Machine-learning estimates, not calculations

Within surrogate r2SCAN+rVV10, orthorhombic ZrSi(001) grown on orthorhombic FeAs₂(010) (remark: this method failed a lab check: work of separation) is found to have a work of separation of 1.89 J/m².